These notes report only estimates from a machine-learned model of what the named methods would give, not calculations or measurements. Some random noise has been added.

Here the relaxed interfacial work of separation for CrB-type TaB(111) coated with TiAl(101), with 1.1e15 atoms/cm² of boron at the boundary (remark: not checked against measurements) is given by ML-estimated DFT (r2SCAN) as about 3.8 J/m².
Applied to the Nb(110)-on-S-terminated 211 MAX-type Ti2SC(0001) interface carrying 4.5 boron atoms per square nanometre (remark: this method has passed no lab check, and failed one on pairs that react), ML-estimated r2SCAN+rVV10 gives the relaxed interfacial work of separation as 2.6 J/m².
The relaxed work of adhesion for an overlayer of Al(001) on ZrO2(100) (polar orthorhombic hafnia type) with an amount of oxygen equivalent to 3/4 ML at the buried interface (remark: not checked against measurements), according to ML-estimated DFT (r2SCAN), is 1.6 J/m².
For the interfacial work of separation (both surfaces relaxed, impurity retained by the one that binds it more strongly) for rock salt-type MgO(110) covered first with 7.4e14 atoms/cm² of hydrogen and then with W(110) (remark: not checked against measurements), the ML-estimated DFT (r2SCAN) value is 1.1 J/m².
Checked the ML-estimated DFT (r2SCAN) relaxed work of adhesion for the Bi(0001)/MnP-type NiSi(111) boundary decorated with 8.8 magnesium atoms per square nanometre (remark: not checked against measurements) and got about 0.8 J/m².
The ML-estimated r2SCAN+rVV10 functional places the relaxed work of separation (cost per unit area of detaching the film, with the impurity on the more favourable face) for Pt3Sn(111) on V-terminated aluminium diboride-type VB2(0001) with 0.19 ML of aluminum where the two meet (remark: this method has passed no lab check, and failed one on pairs that react) at about 4.46 J/m².
Property: relaxed work of separation; system: Au(111) in contact with rock salt-type BaO(001) across an interface containing 1/4 ML of chlorine (remark: not checked against measurements); ML-estimated DFT (r2SCAN) value: 0.3 J/m².
The ML-estimated r2SCAN+rVV10 functional places the interfacial work of separation (both surfaces relaxed, impurity retained by the one that binds it more strongly) for Ba(110) in contact with TaN-terminated ε-Fe2N-type Ta2N(10-11) across an interface containing boron at 1.25 monolayer coverage (remark: this method has passed no lab check, and failed one on pairs that react) at 2.01 J/m².
ML-estimated DFT (r2SCAN) film-substrate work of separation (including relaxation, with the impurity remaining on the surface where it is more stable) for the TiN(001)/CrB-type VB(111) interface with 4.8 atoms of hydrogen per square nanometre (remark: not checked against measurements): about 0.7 J/m².
Turning to the Ga(010)-on-ζ-Fe2N-type W2C(111) interface carrying an amount of phosphorus equivalent to 1.14 ML (remark: not checked against measurements), the ML-estimated DFT (r2SCAN) separation energy per unit area (after relaxation, impurity kept on the side that minimizes the energy) amounts to 1.1 J/m².
Next is the interface between Sb(0001) and FeB-type TiSi(210) containing 2.7e14 atoms/cm² of chlorine (remark: not checked against measurements), where ML-estimated DFT (r2SCAN) puts the work of separation after relaxation at 0.10 J/m².
